Crystal & Symmetry & Case & Functional & Remark & Result \\
\hline
Mo6As7 & R-3m & (10-14) surface & ML-r²SCAN & - & electron work function 4.69 eV \\
ordered GeSe$_{0.8}$S$_{0.2}$(041) surface & Cmcm & - & ML-r2SCAN+rVV10 & - & surface energy γ 0.30 J m-2 \\
Ga$_{8}$Zn$_{3}$Al$_{10}$Sc$_{2}$Y$_{6}$ & P$\bar{3}$m1 & - & ML-r²SCAN & - & estimated energy band gap 0.00 eV \\
yttrium tungstate & Pbcn & F dopant on an O site, growth conditions most conducive to defect formation & ML-r2SCAN with HSE06 band edges & further charges may be stable & defect formation enthalpy with the Fermi energy at midgap 1.08 eV \\
ZnBa$_{2}$TeO$_{6}$(101) surface & I4/m & from the bulk band edges & ML-HSE06 & - & valence band maximum below the vacuum level 5.85 eV \\
Nb$_{2}$ZrCl$_{6}$ & P$\bar{1}$ & - & ML-HSE06 & - & estimated energy band gap 1.49 eV \\
PaScC2 & R-3m, No. 166 & - & ML-r²SCAN & - & G 93 GPa \\
amorphous Ge$_{0.07}$Sb$_{0.04}$Te$_{0.27}$Se$_{0.62}$ & - & - & an ML model of a learned potential & - & mass density 4.73 g/cm3 \\
β-Al1.25In0.25Ga0.5O3/β-Al0.75In0.25GaO3 on β-Al0.5Ga1.5O3(010) & - & - & an ML model of a dielectric-dependent hybrid + spin-orbit coupling & this method failed a lab check & hole barrier from β-Al$_{1.25}$In$_{0.25}$Ga$_{0.5}$O$_{3}$ into β-Al$_{0.75}$In$_{0.25}$GaO$_{3}$ -0.16 eV \\
HfMo$_{2}$/InP (100) Schottky junction & - & - & ML-r2SCAN with HSE06 band edges & this method failed a lab check & n-type Schottky barrier height 0.31 eV \\
BaPtRuO6 & P312 & - & ML-r²SCAN & without LO-TO splitting & top zone-centre optical mode 665 cm-1 \\
amorphous Zr0.6Nb0.4O2.2 on 4H-SiC & - & - & ML-r2SCAN with hybrid band edges & a learned potential made the glass; this method failed a lab check & conduction-band offset ΔE$_{c}$ (Zr$_{0.6}$Nb$_{0.4}$O$_{2.2}$ relative to 4H-SiC) -0.10 eV \\